Rough figures, taken from calculations and perturbed at random

- polar orthorhombic HfO2 (Pca2_1), vacancy–H complex (Va_{O}–H_{i}): approximate HSE06 (remark: the atom fills the vacancy) transition level above valence band (+1/-1) 5.16 eV